Crystal; Theory; Remark; Estimated Tauc bandgap Eg [eV]
As0.24Te0.44Se0.07S0.25 glass; ML-r²SCAN with HSE06's shift; "a learned potential made the glass; this method failed a lab check"; 0.86
Si0.56La0.44O1.78 glass; ML-r²SCAN with HSE06's shift; "a learned potential made the glass; this method failed a lab check"; 6.37
amorphous Si58B31Al11 oxide; ML-r²SCAN with HSE06's shift; "a learned potential made the glass; this method failed a lab check"; 7.69
Ge0.32Sb0.25Te0.43 glass; ML-r²SCAN with HSE06's shift; "a learned potential made the glass; this method failed a lab check"; 0.37
Ag0.09Ge0.28Sb0.11Te0.52 glass; ML-r²SCAN with HSE06's shift; "a learned potential made the glass; this method failed a lab check"; 0.41
HfYLaOxNy glass (Hf:Y:La = 75:15:10, O:N = 95:5); ML-r²SCAN with HSE06's shift; "a learned potential made the glass; this method failed a lab check"; 4.63
HfZrOxNy glass (Hf:Zr = 58:42, O:N = 77:23); ML-r²SCAN with HSE06's shift; "a learned potential made the glass; this method failed a lab check"; 3.66
amorphous Ge5S68Se27; ML-r²SCAN with HSE06's shift; "a learned potential made the glass; this method failed a lab check"; 2.09
In0.21Se0.79 glass; ML-r²SCAN with HSE06's shift; "a learned potential made the glass; this method failed a lab check"; 1.28
amorphous Al57Si22Mo21 oxynitride with 47% N; ML-r²SCAN with HSE06's shift; "a learned potential made the glass; this method failed a lab check"; 3.48
Al0.48Bi0.34B0.18O1.5 glass; ML-r²SCAN with HSE06's shift; "a learned potential made the glass; this method failed a lab check"; 3.94
Si0.42Hf0.27Nb0.22Y0.09O2.065 glass; ML-r²SCAN with HSE06's shift; "a learned potential made the glass; this method failed a lab check"; 4.64